Estimates, from a fitted model

For each compound: ML-estimated bulk modulus [GPa]; ML-estimated formation enthalpy [eV/atom]; ML-estimated atomic volume [Å³]
Gd6O16S3 120 -3.05 12.8
Pt3Ge 230 -0.40 14.8
chromium diarsenide 120 -0.22 16.1
V1.9Yb0.1O5 67 -2.39 13.1
Cr2GeO4 130 -2.06 11.1
EuCa2F6 76 -4.20 14.5
Ni10Co2Cr 200 -0.02 11.0
BaGe2O5 90 -2.37 14.1